Estimates for ideal, clean interfaces

MgF2(101) deposited on Na2HgO2(001) / ML-estimated r²SCAN+rVV10 / work of interfacial separation 0.26 J/m^2
CuGaO2(01-12) deposited on SrZn2As2(10-11) / ML-estimated r²SCAN+rVV10 / work of interfacial separation 0.61 J/m^2